# Learned estimates of DFT results for possibly hypothetical materials (not first-principles results)

ML-r2SCAN with HSE06 band edges run on FeGe/CdSe (0001) interface (remark: this method failed a lab check) finished: barrier height Φ_Bp = 1.53 eV
ML-r2SCAN with HSE06 band edges run on TiPt3 on Si(110) (remark: this method failed a lab check) finished: barrier height Φ_Bp = 0.47 eV
ML-r2SCAN with HSE06 band edges run on Mo3Ga/α-Ga2O3 (0001) interface (remark: this method failed a lab check) finished: barrier height Φ_Bp = 3.79 eV
ML-r2SCAN with HSE06 band edges run on LaZn5/3C-SiC (110) interface (remark: this method failed a lab check) finished: barrier height Φ_Bp = 1.57 eV
ML-r2SCAN with HSE06 band edges run on CoSi/ZnO (0001) interface (remark: this method failed a lab check) finished: barrier height Φ_Bp = 3.00 eV
ML-r2SCAN with HSE06 band edges run on HfAl3 on AlN(0001) (remark: this method failed a lab check) finished: barrier height Φ_Bp = 3.15 eV
ML-r2SCAN with HSE06 band edges run on V3Sn on Si(111), with segregated Sb (remark: this method failed a lab check) finished: barrier height Φ_Bp = 0.76 eV
ML-r2SCAN with HSE06 band edges run on VNi3/Ga2AsSb (110) interface (remark: this method failed a lab check) finished: barrier height Φ_Bp = 0.33 eV
ML-r2SCAN with HSE06 band edges run on PdTe2/CdSe (10-10) interface (remark: this method failed a lab check) finished: barrier height Φ_Bp = 1.11 eV
ML-r2SCAN with HSE06 band edges run on RhGe/GaN (10-10) interface (remark: this method failed a lab check) finished: barrier height Φ_Bp = 2.13 eV
ML-r2SCAN with HSE06 band edges run on Mg2Cu on GaN(0001) (remark: this method failed a lab check) finished: barrier height Φ_Bp = 2.15 eV
ML-r2SCAN with HSE06 band edges run on ScRh3/c-BN (110) interface (remark: this method failed a lab check) finished: barrier height Φ_Bp = 2.86 eV
ML-r2SCAN with HSE06 band edges run on RuGa/CdTe (001) interface (remark: this method failed a lab check) finished: barrier height Φ_Bp = 0.80 eV
ML-r2SCAN with HSE06 band edges run on YGe/6H-SiC (0001) interface (remark: this method failed a lab check) finished: barrier height Φ_Bp = 1.95 eV
ML-r2SCAN with HSE06 band edges run on TiPt3/AlGaAs2 (001) interface (remark: this method failed a lab check) finished: barrier height Φ_Bp = 0.80 eV
ML-r2SCAN with HSE06 band edges run on Ta2Co/GaN (000-1) interface (remark: this method failed a lab check) finished: barrier height Φ_Bp = 2.49 eV
ML-r2SCAN with HSE06 band edges run on Hf3Rh5 on Si(001) (remark: this method failed a lab check) finished: barrier height Φ_Bp = 0.59 eV
ML-r2SCAN with HSE06 band edges run on PtSn2/H-terminated diamond (110) interface (remark: this method failed a lab check) finished: barrier height Φ_Bp = 0.37 eV
ML-r2SCAN with HSE06 band edges run on ZrB2/diamond (100) interface (remark: this method failed a lab check) finished: barrier height Φ_Bp = 1.14 eV
ML-r2SCAN with HSE06 band edges run on TaPt3/InAlAs2 (110) interface (remark: this method failed a lab check) finished: barrier height Φ_Bp = 0.82 eV
ML-r2SCAN with HSE06 band edges run on Ca2N on GaP(001) (remark: this method failed a lab check) finished: barrier height Φ_Bp = 1.20 eV
ML-r2SCAN with HSE06 band edges run on ZrGa/Ga2AsP (001) interface (remark: this method failed a lab check) finished: barrier height Φ_Bp = 0.87 eV
ML-r2SCAN with HSE06 band edges run on Sc2Sb/ZnO (10-10) interface (remark: this method failed a lab check) finished: barrier height Φ_Bp = 2.86 eV
ML-r2SCAN with HSE06 band edges run on Mo3S4/β-Ga2O3 (100) interface (remark: this method failed a lab check) finished: barrier height Φ_Bp = 3.42 eV
ML-r2SCAN with HSE06 band edges run on V3B2/SiGe (100) interface (remark: this method failed a lab check) finished: barrier height Φ_Bp = 0.38 eV
ML-r2SCAN with HSE06 band edges run on LaCu2/AlGaN2 (0001) interface (remark: this method failed a lab check) finished: barrier height Φ_Bp = 3.03 eV
ML-r2SCAN with HSE06 band edges run on CaAu5 on ZnS(001) (remark: this method failed a lab check) finished: barrier height Φ_Bp = 2.32 eV
ML-r2SCAN with HSE06 band edges run on RhTe2/4H-SiC (0001) interface (remark: this method failed a lab check) finished: barrier height Φ_Bp = 2.06 eV
ML-r2SCAN with HSE06 band edges run on ZrRu/6H-SiC (0001) interface (remark: this method failed a lab check) finished: barrier height Φ_Bp = 1.85 eV
ML-r2SCAN with HSE06 band edges run on Pt7Cu/Ge (100) interface (remark: this method failed a lab check) finished: barrier height Φ_Bp = -0.01 eV
ML-r2SCAN with HSE06 band edges run on VN/ZnO (000-1) interface (remark: this method failed a lab check) finished: barrier height Φ_Bp = 2.35 eV
ML-r2SCAN with HSE06 band edges run on PdSb/InP (110) interface (remark: this method failed a lab check) finished: barrier height Φ_Bp = 0.89 eV